Estimated by a model fitted to DFT

surrogate HSE06 run on monoclinic HfO2, substitutional I on the O site directly beside the O interstitial finished: fixed-charge binding energy for I_O(+1) + O_i(0) → I_O–O_i(+1) = 1.28 eV